# Neural-network predictions for real and hypothetical materials (not first-principles results)

Ba3Y2O6 (I4/mmm), Mg on Y's site by an ML model of the study of a defect (r²SCAN, against HSE06's band edges, with one trapped carrier's self-interaction removed) (remark: further charges may be stable) => defect's formation energy in mid-gap, under the growth that favours it -0.2 eV
Mg<sub>2</sub>SiO<sub>4</sub> (Imma), Mg-site Na (Na<sub>Mg</sub>) by an ML model of the study of a defect (r²SCAN, against HSE06's band edges, with one trapped carrier's self-interaction removed) (remark: further charges may be stable) => defect's formation energy in mid-gap, under the growth that favours it 0.3 eV
YOF (P21/c), S on F's site, in the growth that favours it most by ML-r²SCAN with HSE06 band edges (remark: further charges may be stable) => formation energy with Fermi level in mid gap 1.2 eV
AgSbS<sub>2</sub> (C2/c), Sb-site Sn (Sn<sub>Sb</sub>), in the growth that favours it most by ML-r²SCAN with HSE06 band edges (remark: further charges may be stable) => formation energy with Fermi level in mid gap 0.4 eV
Ti<sub>3</sub>O<sub>3</sub>N<sub>2</sub> (Cm), O antisite on the N site (O<sub>N</sub>), in the growth that favours it most by ML-r²SCAN with HSE06 band edges (remark: further charges may be stable) => formation energy with Fermi level in mid gap -0.7 eV
BaAs2O6 (C2/c), S on As's site, in the growth that favours it most by ML-r²SCAN with HSE06 band edges (remark: further charges may be stable) => formation energy with Fermi level in mid gap 0.9 eV
MgNb<sub>2</sub>O<sub>6</sub> (Pbcn), Nb-site W (W<sub>Nb</sub>), in the growth that favours it most by ML-r²SCAN with HSE06 band edges (remark: further charges may be stable) => formation energy with Fermi level in mid gap -1.2 eV
ZrSiO<sub>4</sub> (I4<sub>1</sub>/a), H at an interstitial site (H<sub>i</sub>), in the growth that favours it most by ML-r²SCAN with HSE06 band edges (remark: further charges may be stable) => formation energy with Fermi level in mid gap 1.4 eV
MgGa<sub>2</sub>Se<sub>4</sub> (Fddd), Se vacancy defect (Vac<sub>Se</sub>), in the growth that favours it most by ML-r²SCAN with HSE06 band edges (remark: further charges may be stable) => formation energy with Fermi level in mid gap 2.1 eV
CaSbO<sub>2</sub>Br (P2<sub>1</sub>/m), Sb vacancy defect (Vac<sub>Sb</sub>), in the growth that favours it most by ML-r²SCAN with HSE06 band edges (remark: further charges may be stable) => formation energy with Fermi level in mid gap 2.8 eV
CaMg<sub>2</sub>As<sub>2</sub> (P-3m1), Mg-site Ir (Ir<sub>Mg</sub>), in the growth that favours it most by ML-r²SCAN with HSE06 band edges (remark: further charges may be stable) => formation energy with Fermi level in mid gap 2.0 eV
ScGa<sub>7</sub>N<sub>8</sub> (Cm), Ga-site Ir (Ir<sub>Ga</sub>), in the growth that favours it most by ML-r²SCAN with HSE06 band edges (remark: further charges may be stable) => formation energy with Fermi level in mid gap 5.2 eV
chalcopyrite BeSnP<sub>2</sub>, P-site O (O<sub>P</sub>), in the growth that favours it most by ML-r²SCAN with HSE06 band edges (remark: further charges may be stable) => formation energy with Fermi level in mid gap 3.3 eV
TiNb<sub>3</sub>O<sub>6</sub> (R-3), O-site Au (Au<sub>O</sub>), in the growth that favours it most by ML-r²SCAN with HSE06 band edges (remark: further charges may be stable) => formation energy with Fermi level in mid gap 2.7 eV
MgAl<sub>2</sub>WN<sub>4</sub> (I-42m), W vacancy defect (Vac<sub>W</sub>), in the growth that favours it most by ML-r²SCAN with HSE06 band edges (remark: further charges may be stable) => formation energy with Fermi level in mid gap 4.1 eV